Estimated by a model fitted to DFT

At the ML-HSE06 hybrid DFT level, Si migration by the interstitial mechanism in AlAs in F-43m (zinc-blende, charge +2) shows a migration barrier of 1.16 eV.
According to ML-predicted r2SCAN meta-GGA, N diffusing interstitially in 3C-SiC (-1 charge state) has a migration barrier of 2.34 eV.
According to ML-r2SCAN meta-GGA, diffusion of Si-site Mn via Si vacancies in fluorite-type CoSi2 has a migration barrier of 1.86 eV.
According to ML-r2SCAN meta-GGA, S diffusing interstitially in zincblende GaP (-2 charge state) has a migration barrier of 1.2 eV.
At the ML-estimated r2SCAN meta-GGA level, Pd migration by the interstitial mechanism in YOF in R-3m (rhombohedral, charge +2) shows a migration barrier of 1.95 eV.
According to estimated r2SCAN meta-GGA, Pd diffusing interstitially in tetragonal ZrO2 (+2 charge state) has a migration barrier of 2.28 eV.
At the estimated r2SCAN meta-GGA level, I diffusing interstitially in rhombohedral LiTaO3 (+1 charge state) shows a migration barrier of 1.21 eV.
At the ML-predicted HSE06 hybrid DFT level, Fe diffusing interstitially in bulk 2H-WSe2 (+2 charge state) shows a migration barrier of 1 eV.
At the ML-predicted HSE06 hybrid DFT level, diffusion of Ge-site W via Ge vacancies in diamond-cubic Ge (+1 charge state) shows a migration barrier of 1.56 eV.
At the ML-estimated r2SCAN meta-GGA level, Ta migration by the interstitial mechanism in Si in Fd-3m (diamond-cubic, charge +2) shows a migration barrier of 2.35 eV.
At the ML-predicted r2SCAN meta-GGA level, W diffusing interstitially in bulk 2H-MoS2 (+1 charge state) shows a migration barrier of 1.37 eV.
At the surrogate HSE06 hybrid DFT level, N diffusing interstitially in zircon-type HfSiO4 (-1 charge state) shows a migration barrier of 1.37 eV.
According to estimated HSE06 hybrid DFT, C diffusing interstitially in corundum Al2O3 (+2 charge state) has a migration barrier of 3.02 eV.
According to surrogate r2SCAN meta-GGA, diffusion of C-site La via C vacancies in rocksalt TiC has a migration barrier of 5.32 eV.
According to surrogate r2SCAN meta-GGA, Br diffusing interstitially in α-quartz SiO2 (+1 charge state) has a migration barrier of 0.56 eV.
According to estimated HSE06 hybrid DFT, Ni migration by the vacancy mechanism in Y2O3 in Ia-3 (bixbyite, on Y's site, paired with a vacancy of Y, charge -2) has a migration barrier of 2.48 eV.
According to ML-predicted r2SCAN meta-GGA, Zr diffusing interstitially in zincblende ZnS (+2 charge state) has a migration barrier of 1.42 eV.
At the ML-estimated r2SCAN meta-GGA level, Fe diffusing interstitially in diamond-cubic C (neutral) shows a migration barrier of 1.88 eV.
At the ML-estimated r2SCAN meta-GGA level, Br diffusing interstitially in zincblende ZnTe (+1 charge state) shows a migration barrier of 0.87 eV.
At the ML-predicted r2SCAN meta-GGA level, Zn migration by the vacancy mechanism in TaC in Fm-3m (rock-salt, on C's site, paired with a vacancy of C) shows a migration barrier of 3.98 eV.
According to ML-r2SCAN meta-GGA, Zr diffusing interstitially in wurtzite BeO (+4 charge state) has a migration barrier of 2.77 eV.
At the estimated HSE06 hybrid DFT level, Ta diffusing interstitially in rutile TiO2 (+3 charge state) shows a migration barrier of 1.79 eV.
At the ML-predicted r2SCAN meta-GGA level, Ge diffusing interstitially in rhombohedral LaAlO3 (+4 charge state) shows a migration barrier of 2.16 eV.
At the estimated HSE06 hybrid DFT level, Mo migration by the interstitial mechanism in SrTiO3 in I4/mcm (tetragonal, charge +2) shows a migration barrier of 1.82 eV.